Wherever a method is named below, the value is a machine-learned estimate of what it would give, not a calculation or measurement. Some random noise has been added.

Method: ML-r2SCAN; property: interfacial work of separation; structure: the Pd(111)/C-ended tungsten carbide-type WC(0001) interface after the addition of 12.5 O atoms per square nanometre (remark: not checked against measurements); value: 0.17 J/m².
The ML-r2SCAN value of the relaxed interfacial work of separation for the Sn(100)/Mo2B(101) (CuAl2 structure) junction incorporating S impurities at 6.6e14 cm⁻² (remark: not checked against measurements) is about 0.3 J/m².
For the Ti(0001)/rock salt-type ScN(001) stack with 6.9e14 atoms/cm² of H between the layers (remark: this method failed its lab check), the ML-r2SCAN+rVV10 relaxed interfacial work of separation is 2.9 J/m².
Modelling Ta2C(01-12) (anti-CdI2 structure) coated with Ru(0001), with 3.3 F atoms per square nanometre at the boundary (remark: not checked against measurements) with ML-r2SCAN, one finds that the work of separation after relaxation is 2.52 J/m².
ML-r2SCAN+rVV10 | K2NiF4-type Sr2TiO4(001) covered first with O impurities at 1.2e15 cm⁻² and then with CuZn(110) (remark: this method failed a lab check: a work of adhesion's change between two substrates) | relaxed separation work (lower of the values for leaving the impurity on the film or on the substrate) | 0.6 J/m²
What does ML-r2SCAN+rVV10 give for the relaxed separation work (lower of the values for leaving the impurity on the film or on the substrate) of the Al3Sc(111)/C49-type TiSi2(010) interface with an amount of N equivalent to 0.44 ML (remark: this method has passed no lab check, and failed one on pairs that react)? about 1.9 J/m².
The short answer is that the ML-r2SCAN+rVV10 relaxed film-substrate work of separation for Au(111) on Ti-ended 211 MAX-type Ti2SC(0001) with 0.56 ML of S trapped beneath the film (remark: this method has passed no lab check, and failed one on pairs that react) is about 0.5 J/m2.
In the case of Au(111) in contact with tungsten carbide-type MoC(10-10) across an interface containing N at an areal density of 13.3 nm^-2 (remark: not checked against measurements), the relaxed separation work (lower of the values for leaving the impurity on the film or on the substrate) from ML-r2SCAN is about 0.11 J/m².
Estimated relaxed work of separation for Au(111) in contact with La2O3(0001) (A-type sesquioxide structure) across an interface containing 9.6e14 N atoms per square centimetre (remark: this method failed a lab check: a work of adhesion's change between two substrates) (ML-r2SCAN+rVV10): 0.37 J/m2.
For the Au(001)/ZrSiO4(101) (zircon structure) interface after the addition of H at 9.1 atoms per nm² (remark: this method failed a lab check: a work of adhesion's change between two substrates), the work of separation (relaxed separated slabs minus the joined interface, per unit area, with the impurity on its preferred side) expected from ML-r2SCAN+rVV10 is about 0.9 J/m2.
At the ML-r2SCAN level, the relaxed film-substrate work of separation for the Bi(0001)/CoSi2(110) (fluorite structure) interface with N at a dose of 4.2e14 cm^-2 (remark: not checked against measurements) is 0.5 J/m².
